ML estimates (not simulated directly).

ML-r2SCAN meta-GGA run on Al, isolated Sr solute atom finished: enthalpy of solution from the pure element = 1.71 eV